Zn5Se4S (space group R3m), Rh on Zn's site / ML-r2SCAN with HSE06 band edges (remark: further charges may be stable) / (0/−1) charge transition level above the VBM: 1.83 eV
glassy ZrNiCoB (atomic ratio Zr:Ni:Co:B = 47:29:13:11) / ML-DFT (r2SCAN) (remark: a learned potential made the glass; the modulus is about 15% above a fully relaxed glass's) / elastic modulus: 96 GPa
CaGa4O7(100) with a Sb(0001) overlayer / ML-r2SCAN+rVV10 (remark: this method failed a lab check) / ideal work of separation: 0.77 J/m²
bilayer NbOCl2 / ML-r2SCAN+rVV10 (remark: this method failed a lab check) / W_sep: 0.218 J/m²
C1 Ru7 (space group P3m1, No. 156) / ML-DFT (r2SCAN) / estimated E_g: 0.00 eV
HgF2·H2O (space group P21/c) / ML-r2SCAN+rVV10 / hole effective mass m_h*: 2.90 mₑ
Ca1 Co2 La2 Mn3 O10 (space group Pmma, No. 51) / ML-hybrid DFT (HSE06) / estimated E_g: 2.04 eV
(1-10)-oriented Ga7 S15 Sc2 Sr1 surface (space group P1, No. 1), from the bulk band edges / ML-r2SCAN+rVV10 / IP: 6.19 eV
Zn3MoN4 (space group Pmn21), (110) surface, from the bulk band edges / ML-DFT (r2SCAN) / IP: 5.61 eV
BiGeSe glass (atomic ratio Bi:Ge:Se = 18:13:69) / ML-DFT (r2SCAN) (remark: a learned potential made the glass) / static relative permittivity ε_r: 14.7
Ca1 Ge2 Se2 Sr1 Te2 (space group Pm, No. 6), T/K = 300 / ML-DFT (r2SCAN) / isotopically pure κ_ph: 1.40 W/(m·K)
sodium hexafluorozirconate (Na2ZrF6) (space group P63mc, No. 186) / ML-DFT (r2SCAN) (remark: without LO-TO splitting) / highest Γ-point phonon frequency: 580 cm⁻¹
(110)-oriented Cd1 O6 Sc2 Sr2 surface (space group P42nm, No. 102) / ML-DFT (r2SCAN) / IP: 5.04 eV
K1 Na1 O6 Ta2 (space group Fm-3m, No. 225) / ML-DFT (r2SCAN) / hole effective mass m_h*: 2.10 mₑ
Y8Ni8RuIn7 (space group F-43m) / ML-DFT (r2SCAN) / compression modulus: 92 GPa
PbI2(0001) [4H polytype]/Sr3P2O8(01-12) heterostructure / ML-r2SCAN+rVV10 with HSE06 band edges / valence band lineup (PbI2 measured from Sr3P2O8): 0.77 eV
GeSbS glass (atomic ratio Ge:Sb:S = 29:15:56) / ML-r2SCAN+D3 (remark: a learned potential made the glass) / E_form: -0.20 eV/atom
Ag2 Ba1 Ga1 (space group R-3m, No. 166) / ML-DFT (r2SCAN) / compression modulus: 44.7 GPa
Sr3In2Te2S4 (space group P2/c) / ML-r2SCAN+rVV10 (remark: without LO-TO splitting) / highest Γ-point phonon frequency: 344 cm⁻¹
Y–Ti–Si–O glass (14.7 at.% Y, 10.7 at.% Ti, 10.4 at.% Si and 64.2 at.% O) / ML-hybrid DFT (HSE06) (remark: a learned potential made the glass) / estimated E_gap (incl. tail states): 4.59 eV
Hf–Nb–Mg–O–N glass (30.6 at.% Hf, 5.4 at.% Nb, 2.3 at.% Mg, 31.5 at.% O and 30.3 at.% N) / ML-r2SCAN+rVV10 (remark: a learned potential made the glass) / dens.: 9.13 g/cm^3
MgC20Br2F28 (space group P-1), Ga on C's site / an ML model of the study of a defect (r2SCAN+rVV10, against HSE06's band edges) (remark: further charges may be stable) / formation energy of the defect with the Fermi level at mid-gap, under growth conditions that favour it: 4.24 eV
Hf–Zr–Ba–O glass (27.3 at.% Hf, 5.4 at.% Zr, 1 at.% Ba and 66.3 at.% O) / ML-r2SCAN+rVV10 (remark: a learned potential made the glass) / dens.: 8.71 g/cm^3
In0.625Ga0.375P/Al0.6875Ga0.3125As0.625Sb0.375 on In0.25Ga0.75As(001) / ML-HSE06 + SOC (remark: this method failed a lab check) / valence band lineup (In0.625Ga0.375P measured from Al0.6875Ga0.3125As0.625Sb0.375): -0.57 eV